Neural-network predictions for possibly hypothetical materials

Compound	Symmetry	System	Functional	Result
Zr3Hf5N8	R-3m	(01-12) surface	an ML model of the study of adsorption in HSE06+D4 (starting from r2SCAN's structures)	E_ads of CO (HSE06+D4) -1.3 eV
Hf6ReZn5	Cmmm	(130) surface	ML-RPBE	OH adsorption energy (RPBE) -2.0 eV